Learned estimates of DFT results for known or invented materials (not first-principles results).

When Cu₂GeO₄ (Fd3̄m) is calculated with ML-r2SCAN+U, the hole eff. mass is 4 m_0. We ran ML-r2SCAN+rVV10 on the RuAl(110)/1L-PdSe₂ junction and found that its unrelaxed W_sep is 3.6 J/m². When CdGeIn₂P₄ (I4̄2m) is calculated with ML-HSE06, the estimated energy band gap is 1.6 eV. When BaReF6 (R-3m) is calculated with ML-r²SCAN (remark: without LO-TO splitting), the maximum zone-center phonon frequency (no LO-TO splitting) is 634 1/cm. When Hg on Zn's site in Mg3ZnTe4 (P-43m) (in the growth that favours it most) is calculated with ML-r2SCAN+rVV10 with HSE06 band edges (remark: further charges may be stable), the defect formation energy with E_F halfway between the VBM and CBM is 0.1 eV. When amorphous Si₀.₅₁Al₀.₂₈Sr₀.₂₁O₁.₃₇N₀.₁₈₇ is calculated with ML-HSE06 (remark: a learned potential made the glass), the estimated bandgap with tail states is 4.7 eV. We ran ML-r²SCAN on amorphous N₃₅Au₄₁H₂₄ (2.802 g/cm3) (remark: a learned potential made the glass) and found that its static dielectric constant is 16. We ran ML-HSE06 on the fluorite O₂Pu (110) surface (from the bulk band edges) and found that its ionization energy is 5.6 eV. We ran ML-r2SCAN+U on MnO₁₀Sc₂Ti₂V (Cmcm) and found that its bulk modulus K is 175 GPa. We ran ML-r2SCAN+rVV10 on RbLuSe₂(112̄0) covered by Ti(101̄0), lattice match 2 (remark: this method failed a lab check) and found that its work of interfacial separation is 1.4 J/m². We ran ML-r²SCAN on amorphous 37.7Y₂O₃-26.2Al₂O₃-36.1SiO₂ (mol%) (remark: a learned potential made the glass) and found that its energy of formation (E_form) is -3.4 eV per atom. We ran ML-r²SCAN on amorphous Co72Ca28 oxide (remark: a learned potential made the glass) and found that its static dielectric constant is 13. We ran ML-r²SCAN on amorphous SiO2/HfO2 with an oxide layer of 50% Cs and 50% Gd (remark: a learned potential made the glass; this method failed a lab check; the HfO2 is largely crystalline) and found that its ΔV_th is -1.19 V. We ran ML-r²SCAN on Au₂S₃Si (Cmce) and found that its bulk modulus K is 17 GPa. We ran ML-RPBE on the InMgPt (111) surface (F4̄3m) and found that its RPBE ΔE_ads(*H) is -0.2 eV. When amorphous Sb74Ta26 oxynitride with 37% N is calculated with an ML model of a learned potential, the ρ is 5.9 g/cm^3. When In₂O₅Pd₂ (P4₂/m) is calculated with ML-r²SCAN, the hole eff. mass is 3.0 m_0. We ran ML-r2SCAN+U on C₈Na₃O₈Zr₁₂ (R3̄m) and found that its bulk modulus K is 126 GPa. We ran ML-r2SCAN with HSE06 band edges on VCoSi on InP(001) (remark: this method failed a lab check) and found that its electron Schottky barrier is 0.4 eV. We ran ML-r2SCAN and HSE06 on AgAsO₅Sn (C2/m) and found that its static relative permittivity is 10. When HfN on 4H-SiC(000-1) is calculated with ML-r2SCAN with HSE06 band edges (remark: this method failed a lab check), the electron Schottky barrier is 1.0 eV. We ran ML-r²SCAN on Bi₇F₉O₆ (Aem2) and found that its estimated energy band gap is 3.8 eV. We ran ML-r²SCAN on the ordered Ba₀.₄Sr₀.₆ZrO₃ (101̄0) surface (P6₃mc) and found that its ionization energy is 5.0 eV. When Yb₃Ge₅/H-terminated diamond(001) is calculated with ML-r²SCAN, the specific interface energy γ_i is 1.5 J/m².